Estimates, from a fitted model

For each compound: ML-estimated formation enthalpy per atom [eV atom⁻¹]; ML-estimated melting temperature T_m [K]; ML-estimated hardness [GPa]
Al$_4$Ge$_3$O$_{12}$ | -2.8, 1800, 11
CrAs2 | -0.22, 1300, 7.1
potassium arsenide (KAs$_3$) | -0.25, 730, 1.7
Y$_5$Ga$_{24}$ intermetallic | -0.41, 930, 3.6
PRh$_2$O$_6$ | -1.5, 1500, 12
neodymium manganese oxide (Nd$_2$Mn$_2$O$_7$) | -2.9, 2000, 12
CaLaAlSe4 | -1.8, 1500, 2.7
CaPt | -0.9, 1800, 2.4
Sm3SbO7 | -3.2, 2300, 10
ZnAl$_2$Cu intermetallic | -0.17, 900, 5.0
Nb$_2$AlCo intermetallic | -0.33, 1700, 10
Sc8S3 | -1.2, 1900, 3.5
Ga3Cr | -0.12, 1000, 3.4
nickel fluoride (NiF$_3$) | -1.8, 890, 4.8
NaBrO2F2 | -1.1, 480, 1.1
rubidium palladium chloride (Rb$_2$PdCl$_4$) [P4/mmm, tetragonal] | -1.6, 750, 0.74